{"formula": "crystalline MoZn/amorphous ZrO2 stack", "xc": "ML-r2SCAN", "remark": "a learned potential made the glass; this method failed a lab check", "WF_eff [eV]": 3.93}
{"formula": "PtV/amorphous HfO2 stack, interfacial oxygen 4.5 nm⁻²", "xc": "ML-r2SCAN", "remark": "a learned potential made the glass; this method failed a lab check", "WF_eff [eV]": 4.67}
{"formula": "crystalline Cr3TaN4/amorphous Al2O3 stack", "xc": "ML-r2SCAN", "remark": "a learned potential made the glass; this method failed a lab check", "WF_eff [eV]": 3.67}
{"formula": "crystalline Ta3TiN4/amorphous HfO2 stack", "xc": "ML-r2SCAN", "remark": "a learned potential made the glass; this method failed a lab check", "WF_eff [eV]": 4.69}
{"formula": "MoV/amorphous Al2O3 stack", "xc": "ML-r2SCAN", "remark": "a learned potential made the glass; this method failed a lab check", "WF_eff [eV]": 3.94}
{"formula": "WZr/amorphous ZrO2 stack", "xc": "ML-r2SCAN", "remark": "a learned potential made the glass; this method failed a lab check", "WF_eff [eV]": 3.73}
{"formula": "Pt3Hf/amorphous HfSiO4 stack", "xc": "ML-r2SCAN", "remark": "a learned potential made the glass; this method failed a lab check", "WF_eff [eV]": 4.84}
{"formula": "Sc3Ti/amorphous ZrO2 stack", "xc": "ML-r2SCAN", "remark": "a learned potential made the glass; this method failed a lab check", "WF_eff [eV]": 3.60}
{"formula": "crystalline ScZrN2/amorphous ZrO2 stack, interfacial oxygen 2 nm⁻²", "xc": "ML-r2SCAN", "remark": "a learned potential made the glass; this method failed a lab check", "WF_eff [eV]": 3.85}
{"formula": "crystalline Nb3Al/amorphous HfO2 stack", "xc": "ML-r2SCAN", "remark": "a learned potential made the glass; this method failed a lab check", "WF_eff [eV]": 3.76}
{"formula": "Mo3Co/amorphous ZrO2 stack", "xc": "ML-r2SCAN", "remark": "a learned potential made the glass; this method failed a lab check", "WF_eff [eV]": 4.07}
{"formula": "crystalline Mo3AlC4/amorphous Al2O3 stack, interfacial oxygen 7 nm⁻²", "xc": "ML-r2SCAN", "remark": "a learned potential made the glass; this method failed a lab check", "WF_eff [eV]": 4.61}
{"formula": "crystalline Al3V/amorphous HfO2 stack", "xc": "ML-r2SCAN", "remark": "a learned potential made the glass; this method failed a lab check", "WF_eff [eV]": 3.58}
{"formula": "Hf3Tl/amorphous SiO2 stack", "xc": "ML-r2SCAN", "remark": "a learned potential made the glass; this method failed a lab check", "WF_eff [eV]": 3.94}
{"formula": "OsMo/amorphous ZrO2 stack", "xc": "ML-r2SCAN", "remark": "a learned potential made the glass; this method failed a lab check", "WF_eff [eV]": 4.19}
{"formula": "crystalline IrV/amorphous ZrO2 stack", "xc": "ML-r2SCAN", "remark": "a learned potential made the glass; this method failed a lab check", "WF_eff [eV]": 4.24}